Estimates for ideal, clean interfaces

Within surrogate r²SCAN+rVV10, Pmmn Ag3Sn(001) on a P63/mmc NiAs(10-10) substrate is found to have a work of separation of 1.56 J/m².
Cmcm HfGe2(001) on a Pm-3m TiRu(100) substrate was studied in surrogate r²SCAN+rVV10, where its work of separation equals 4.54 J/m².